Properties predicted by machine learning for known or invented materials (not calculations)

At the ML-HSE06 + spin-orbit coupling level, the Ga0.125In0.875As–aluminum arsenide heterointerface on a (001) InP substrate (remark: this method failed a lab check) shows a hole barrier from the first layer into the second of 0.5 eV.

At the ML-r²SCAN+rVV10 level, Nb–As–S glass (33 at.% Nb, 45 at.% As and 22 at.% S) (remark: a learned potential made the glass) shows a Young's modulus of 70 GPa.

According to ML-r²SCAN+rVV10 with HSE06 band edges, cubic indium arsenide (110) on sulvanite-type copper tantalum telluride (110) has a valence offset (film less substrate) of 0.0 eV.

According to ML-r²SCAN+rVV10, Ge18H32N8O6PtS4 (space group P-1) has an electron effective mass of 1.6 electron masses.